README: all listed values are machine-learned estimates of what the stated method would give and should not be cited as calculations or measurements. Some random noise has been added.

The binding energy E$_b$ for neutral defects (energy cost of separating the pair) that ML-HSE06 hybrid DFT assigns to C on Si's site next to interstitial N in zinc-blende SiGe (F-43m, an ordered alloy) is about 0.63 eV.
For a defect pair of S at an interstitial site and vanadium at an interstitial site in gallium arsenide (GaAs), ML-HSE06 hybrid DFT gives the association energy for neutral defects (> 0 is attractive) as 1.48 eV.
ML-r2SCAN meta-GGA separation energy per unit area (after relaxation, impurity kept on the side that minimizes the energy) for an interface holding 5.8 atoms of Mg per square nanometre between Co (0001) and MgGa<sub>2</sub>O<sub>4</sub> (001) (remark: not checked against measurements): about 1.8 J m⁻².
[ML-HSE06 hybrid DFT] The binding energy of the complex (neutral defects, energy released on pairing) for a defect pair of a vanadium interstitial defect and a scandium interstitial defect in diamond cubic Si (Fd-3m) is 1.15 eV.
If ML-HSE06 hybrid DFT is used for the Mo_Ti-Sb_O complex in rutile (titanium dioxide), the resulting binding energy (positive = bound) for neutral pair from neutral constituents is about -0.2 eV.
With ML-HSE06 hybrid DFT, the binding energy for neutral pair from neutral constituents (energy cost of separating the pair) for the (Li_Ge–C_Ge) defect complex in α-germanium is about 0.8 eV.
Entry for the As-on-Si substitution at the junction of LaTe and SiGe (100) (remark: an idealized interface): ML-r2SCAN meta-GGA best-site segregation energy = about -0.54 eV.
